- orthorhombic Bi3AsS4 [Ima2, no. 46]: ML-r2SCAN+rVV10 and r2SCAN largest shear d 66 pC/N
- rhombohedral SnNiCl6 [R-3, no. 148]: ML-r2SCAN+U Curie Weiss temperature 2 K